Neural-network predictions for possibly hypothetical materials (not simulated directly):

| Compound | Symmetry | System | Theory | Remark | Result |
|---|---|---|---|---|---|
| a-Si0.65Sr0.21Ti0.07Ta0.07O1.825 | - | - | ML-r2SCAN | a learned potential made the glass | formation energy per atom -3.04 eV per atom |
| La3P4Pt2 | R3m | (01-15) facet | ML-r2SCAN | - | surface energy σ 0.97 J/m^2 |
| BRuSi | Fmmm | (131) facet | an ML model of the study of adsorption in HSE06+D4 (starting from r2SCAN's structures) | - | HSE06+D4 adsorption energy of sulfur -1.57 eV |
| Cd2GeTe4 | I-42m | evaluated at temperature T = 300 K | ML-r2SCAN+rVV10 | - | isotopically pure κph 2.09 W m-1 K-1 |
| Mg10Al4C2Se9S3 | Imm2 | - | ML-r2SCAN and r2SCAN+rVV10 | - | high-frequency dielectric constant 4.71 |
| C4KLaN8Ti | P21212 | - | ML-HSE06 | - | high-frequency dielectric constant 3.76 |
| AlB15Se16 | Cm | - | ML-r2SCAN | - | estimated E_gap 2.10 eV |
| AgH7C5O2 | P21/c | neutral H vacancy, H-rich | ML-r2SCAN | - | E_form 1.77 eV |
| AlFr2LiSb2 | Ibam | - | ML-r2SCAN+rVV10 | - | effective mass of electrons 0.47 m_e |
| titanium diarsenide | C2/m | vacancy-mediated As self-diffusion, path: the easiest | ML-r2SCAN on a learned potential's paths | - | migration energy 0.55 eV |
| interface of In0.0625Ga0.9375N with In0.3125Al0.375Ga0.3125N, coherently strained to (0001)-oriented GaN | - | - | ML-HSE06 with spin–orbit coupling | this method failed a lab check | valence band lineup (In0.0625Ga0.9375N measured from In0.3125Al0.375Ga0.3125N) -0.04 eV |
| a-Mo41N50P9 | - | - | ML-r2SCAN | a learned potential made the glass; the modulus is about 15% above a fully relaxed glass's | Young's modulus 189 GPa |